rhombohedral InF₃(01-12) covered by tetragonal ZnSiAs₂(100) was studied in ML-r2SCAN+rVV10 with HSE06 band edges, where its valence band offset Ev(ZnSiAs₂) − Ev(InF₃) equals 5.4 eV. Within ML-r2SCAN+rVV10 with HSE06 band edges, cubic Si(111) covered by trigonal BaMg₂Bi₂(10-11) is found to have a valence band offset Ev(BaMg₂Bi₂) − Ev(Si) of 0.4 eV. Within ML-r2SCAN+rVV10 with HSE06 band edges, hexagonal Al₅C₃N(0001) covered by cubic InSb(100) is found to have a valence band offset Ev(InSb) − Ev(Al₅C₃N) of 1.5 eV. Within ML-r2SCAN+rVV10 with HSE06 band edges, pyrochlore La₂Zr₂O₇(110) covered by chalcopyrite AgGaTe₂(110) is found to have a valence band offset Ev(AgGaTe₂) − Ev(La₂Zr₂O₇) of 2.6 eV. Within ML-r2SCAN+rVV10 with HSE06 band edges, cubic Rb₂PtCl₆(111) covered by rhombohedral RbDyO₂(0001) (remark: 4f levels left out) is found to have a valence band offset Ev(RbDyO₂) − Ev(Rb₂PtCl₆) of 1.8 eV. rhombohedral RbSmO₂(10-14) covered by tetragonal GeO₂(101) was studied in ML-r2SCAN+rVV10 with HSE06 band edges (remark: 4f levels left out), where its valence band offset Ev(GeO₂) − Ev(RbSmO₂) equals -1.1 eV. α-BiTaO₄(110) covered by rhombohedral NaErS₂(0001) was studied in ML-r2SCAN+rVV10 with HSE06 band edges (remark: 4f levels left out), where its valence band offset Ev(NaErS₂) − Ev(BiTaO₄) equals 2.3 eV. orthorhombic Ba₂ZnAs₂(010) covered by ferroelectric orthorhombic ZrO₂(110) was studied in ML-r2SCAN+rVV10 with HSE06 band edges, where its valence band offset Ev(ZrO₂) − Ev(Ba₂ZnAs₂) equals -3.7 eV. Within ML-r2SCAN+rVV10 with HSE06 band edges, cubic GaN(110) covered by cubic GaAs(110), fit 2 is found to have a valence band offset Ev(GaAs) − Ev(GaN) of 1.7 eV. chalcopyrite AgAlTe₂(101) covered by orthorhombic SrHfO₃(010) was studied in ML-r2SCAN+rVV10 with HSE06 band edges, where its valence band offset Ev(SrHfO₃) − Ev(AgAlTe₂) equals -2.8 eV. I4/mmm Ba2PbO4(001) on P-3m1 BaMg2Bi2(0001) was studied in ML-r2SCAN+rVV10 with HSE06 band edges, where its valence band offset Ev(Ba₂PbO₄) − Ev(BaMg₂Bi₂) equals -2.9 eV. cubic BaSnO₃(110) covered by cubic KZnF₃(110) was studied in ML-r2SCAN+rVV10 with HSE06 band edges, where its valence band offset Ev(KZnF₃) − Ev(BaSnO₃) equals -1.3 eV.